All results below come from a machine-learned surrogate that estimates what the named method would give; none is a calculation or measurement. Some random noise has been added.

Going by ML-predicted HSE06, the binding energy (separated minus paired, all defects neutral) for the vanadium interstitial trapped at the O vacancy in monoclinic ZrO2 should be 1.09 eV.
Going by ML-predicted HSE06, the defect-pair binding energy for B at an interstitial site in the first coordination shell of F on the As sublattice in zinc-blende AlAs (remark: all defects neutral) should be about 3.4 eV.
The ML-predicted HSE06 number for the binding energy (drop in energy from two distant neutral defects to one neutral pair) of Mn on the Cu sublattice next to an interstitial Pt atom in cuprite Cu2O is 2.43 eV.
The entry for La substituting for Ge directly beside the V_O defect in quartz-type GeO2 records the ML-predicted HSE06 defect binding energy (pair and separate parts all uncharged, positive means bound) as 4.52 eV.
With exchange and correlation described by ML-predicted HSE06, the pair stabilization energy (energy saved by combining two neutral defects into a neutral complex) for an extra Ta atom between lattice sites with Ge on the La sublattice as its nearest neighbour in hexagonal La2O3 is 3.2 eV.
The value we adopt for the ML-predicted HSE06 association energy (energy released on pairing, with all species neutral) of LaAlO3 (R-3c) with the Sn_La substitutional defect sitting right next to the Al monovacancy is about 3.81 eV.
As for F on the As sublattice paired with substitutional Mo on the B site at nearest-neighbour distance in zinc-blende BAs, the pair binding strength (energy by which the neutral pair lies below its separate neutral constituents) with ML-predicted HSE06 comes out at 2.3 eV.
The ML-predicted HSE06 value of the pair stabilization energy (energy saved by combining two neutral defects into a neutral complex) for substitutional Cl on the O site as a nearest neighbour of a vacant Sn site in litharge-type SnO is 1.84 eV.
Note on the B_i defect in the first coordination shell of one As atom in place of a host Cd atom in zinc-blende CdTe: neutral-state binding energy with ML-predicted HSE06 is 2.48 eV.
